* Sr6N2Te3 (I4/mmm), (001) surface: ML-DFT-r2SCAN ionization potential (IP) 3.55 eV
* Ni$_2$La$_2$O$_5$ (C2/c, No. 15): ML-r2SCAN+U ΔH$_f$ -2.54 eV per atom